Machine-learning estimates, not calculations

Q: What does ML-estimated HSE06 give for Se substituting for As adjacent to Nb substituting for Ga in zinc-blende gallium monoarsenide (F4̄3m) (remark: shallow levels aren't counted)?
A: The trap level Et − Ev (2+/+) is 0.16 eV.

Q: What does estimated HSE06 give for B on Y's site next to interstitial Li in cubic Y2O3 (Ia-3) (remark: shallow levels aren't counted)?
A: The trap level Et − Ev (-/2-) is 5.58 eV.

Task: estimate the surrogate HSE06 result for Li substituting for La adjacent to Ga substituting for O in hexagonal lanthanum sesquioxide (remark: shallow levels aren't counted).
Answer: trap level Et − Ev (-/2-) 3.57 eV

Q: What does ML-predicted HSE06 give for Sn substituting for Si adjacent to Na substituting for Si in α-quartz silicon(IV) oxide (P3₂21) (remark: shallow levels aren't counted)?
A: The trap level Et − Ev (-/2-) is 3.73 eV.